formula	theory	remark	estimated Tauc band gap [eV]
amorphous Fe76B24 oxynitride with 26% N	ML-r2SCAN with HSE06's shift	a learned potential made the glass; this method failed a lab check	3.42
Hf₀.₈₆Y₀.₁₄O₁.₃₁N₀.₄₁₄ glass	ML-r2SCAN with HSE06's shift	a learned potential made the glass; this method failed a lab check	3.80
amorphous Nb41Ta31B28 oxide	ML-r2SCAN with HSE06's shift	a learned potential made the glass; this method failed a lab check	4.36
44.6BaO–20.5B₂O₃–34.9SiO₂ glass (mol%)	ML-r2SCAN with HSE06's shift	a learned potential made the glass; this method failed a lab check	6.20
amorphous Al81N19 oxide	ML-r2SCAN with HSE06's shift	a learned potential made the glass; this method failed a lab check	4.79
Ge₉Se₅₁Te₄₀ glass	ML-r2SCAN with HSE06's shift	a learned potential made the glass; this method failed a lab check	0.88
Sb₂₇Ge₁₁S₆₂ glass	ML-r2SCAN with HSE06's shift	a learned potential made the glass; this method failed a lab check	2.06
39.2Al₂O₃–27.5Ta₂O₅–33.3MgO glass (mol%)	ML-r2SCAN with HSE06's shift	a learned potential made the glass; this method failed a lab check	5.05
73.4SiO₂–18.3Al₂O₃–8.3SrO glass (mol%)	ML-r2SCAN with HSE06's shift	a learned potential made the glass; this method failed a lab check	6.63
90.9TiO₂–7P₂O₅–2.1TeO₂ glass (mol%)	ML-r2SCAN with HSE06's shift	a learned potential made the glass; this method failed a lab check	4.01
81TiO₂–19TeO₂ glass (mol%)	ML-r2SCAN with HSE06's shift	a learned potential made the glass; this method failed a lab check	3.75
amorphous Zn50Sb29Si21 oxide	ML-r2SCAN with HSE06's shift	a learned potential made the glass; this method failed a lab check	3.19
62SiO₂–29.3BaO–8.7B₂O₃ glass (mol%)	ML-r2SCAN with HSE06's shift	a learned potential made the glass; this method failed a lab check	6.35
Hf₀.₇Zr₀.₃O₀.₄₄₄N₁.₀₃₇ glass	ML-r2SCAN with HSE06's shift	a learned potential made the glass; this method failed a lab check	2.84
Si₀.₆₁Zr₀.₂₆Mg₀.₁₃O₁.₀₇₅N₀.₅₃ glass	ML-r2SCAN with HSE06's shift	a learned potential made the glass; this method failed a lab check	4.02
amorphous In27Sb20Te53	ML-r2SCAN with HSE06's shift	a learned potential made the glass; this method failed a lab check	0.66
67La₂O₃–33Ga₂O₃ glass (mol%)	ML-r2SCAN with HSE06's shift	a learned potential made the glass; this method failed a lab check	4.84
Ge₃₂Ag₉Te₅₀Se₉ glass	ML-r2SCAN with HSE06's shift	a learned potential made the glass; this method failed a lab check	0.39
Ge₅₃Ga₁₅Te₁₆Se₁₆ glass	ML-r2SCAN with HSE06's shift	a learned potential made the glass; this method failed a lab check	0.59
31.9La₂O₃–45.4HfO₂–9.9Al₂O₃–12.8ZrO₂ glass (mol%)	ML-r2SCAN with HSE06's shift	a learned potential made the glass; this method failed a lab check	5.44
As₄₅Ge₂₂Te₃₃ glass	ML-r2SCAN with HSE06's shift	a learned potential made the glass; this method failed a lab check	0.64
54GeO₂–46SiO₂ glass (mol%)	ML-r2SCAN with HSE06's shift	a learned potential made the glass; this method failed a lab check	5.51
29Ta₂O₅–55.5SiO₂–15.5HfO₂ glass (mol%)	ML-r2SCAN with HSE06's shift	a learned potential made the glass; this method failed a lab check	5.08
amorphous Ge40As14S46	ML-r2SCAN with HSE06's shift	a learned potential made the glass; this method failed a lab check	1.16
amorphous Hf51La29Al11P9 oxynitride with 16% N	ML-r2SCAN with HSE06's shift	a learned potential made the glass; this method failed a lab check	4.26
amorphous Sn12P3Se85	ML-r2SCAN with HSE06's shift	a learned potential made the glass; this method failed a lab check	1.34
amorphous Al57Zr34Sr9 oxynitride with 81% N	ML-r2SCAN with HSE06's shift	a learned potential made the glass; this method failed a lab check	3.21
amorphous Zr60Si29Hf11 oxynitride with 14% N	ML-r2SCAN with HSE06's shift	a learned potential made the glass; this method failed a lab check	4.19
Zr₄₅Si₆Te₂₈Se₂₁ glass	ML-r2SCAN with HSE06's shift	a learned potential made the glass; this method failed a lab check	1.95
55SiO₂–29BaO–16ZrO₂ glass (mol%)	ML-r2SCAN with HSE06's shift	a learned potential made the glass; this method failed a lab check	5.83
41.5Al₂O₃–46.2SiO₂–12.3Nb₂O₅ glass (mol%)	ML-r2SCAN with HSE06's shift	a learned potential made the glass; this method failed a lab check	4.59
Bi₀.₆₂Si₀.₂₁Hf₀.₁₇O₀.₉₃₅N₀.₅₀₃ glass	ML-r2SCAN with HSE06's shift	a learned potential made the glass; this method failed a lab check	2.81